Estimated by a model fitted to DFT

Compound  Symmetry  Case  Method  Remark  Result
SiC  -  Ru substituting Si and migrating via a Si vacancy with charge -2, 3C  ML-r2SCAN  -  diffusion barrier 3.93 eV
monoclinic HfO2  -  Na_Hf substitution paired with Si replacing a Hf atom  estimated HSE06  -  binding energy (positive if they attract) (Na_Hf(+1) + Si_Hf(0) → Na_Hf–Si_Hf(+1)) 1.44 eV
diamond (C)  -  first-neighbour pair formed by substitutional S on the C site and an extra Cl atom between lattice sites  ML-estimated HSE06  shallow levels aren't counted  thermodynamic charge transition level (+1/0) from the valence band 3.41 eV
wurtzite GaN  P63mc  C substituting for Ga and one Y atom in place of a host Ga atom side by side  surrogate HSE06  shallow levels aren't counted  energy of the +1/0 transition above the valence band top 3.04 eV
α-Al2O3  -  Si_O-Cr_i pair  ML-estimated HSE06  -  defect-pair binding energy for Si_O(-1) + Cr_i(+1) → Si_O–Cr_i(0) 2.56 eV
BN  F-43m  C_B-In_B complex  ML-estimated HSE06  shallow levels aren't counted  +1/-1 charge-state transition energy above the VBM 4.83 eV
wurtzite AlN  -  substitutional Ba on the Al sublattice paired with Hf on the Al site  ML-estimated HSE06  shallow levels aren't counted  thermodynamic charge transition level (0/-1) from the valence band 5.29 eV
rock-salt MgO  -  Al-on-Mg substitution paired with Mg on the O sublattice at nearest-neighbour distance  ML-HSE06  -  complex binding energy, Al_Mg(+1) + Mg_O(0) → Al_Mg–Mg_O(+1) 0.9 eV
baddeleyite (ZrO2)  -  nearest-neighbour pair of one In atom in place of a host Zr atom and the H interstitial  estimated HSE06  -  binding energy for E_F pinned at mid-gap 0.46 eV
TiO2  -  Ti-site Ta with an adjacent Ti vacancy in the -3 charge state, anatase  ML-r2SCAN  -  migration barrier 2.81 eV
HfZrO4  Pc  Re_Hf-Sc_Hf pair, an ordered alloy  ML-HSE06  -  binding energy (positive if they attract) (Re_Hf(-4) + Sc_Hf(-1) → Re_Hf–Sc_Hf(-5)) -0.43 eV
wurtzite BeO  -  barium atom occupying a beryllium site next to sulfur in place of one oxygen atom  estimated HSE06  -  binding energy (positive if they attract) (Fermi level at mid-gap) 0.75 eV
β-Si3N4  P63/m  nitrogen vacancy beside substitutional antimony on the silicon sublattice  ML-predicted HSE06  -  energy gain upon Sb_Si(+1) + v_N(-1) → Sb_Si–v_N(0) 3.43 eV
bixbyite Y2O3  -  complex of Ba at an Y site and Si on the Y site  ML-predicted HSE06  -  energy released by the reaction Ba_Y(-1) + Si_Y(+1) → Ba_Y–Si_Y(0) 0.79 eV
ZnO  P63mc  P in interstitial configuration, q = +1, wurtzite  ML-estimated HSE06  -  long-range migration barrier 1.26 eV
zinc-blende CdTe  -  Ga occupying one Cd site next to Sc on the Cd sublattice  estimated HSE06  -  neutral-state association energy -0.21 eV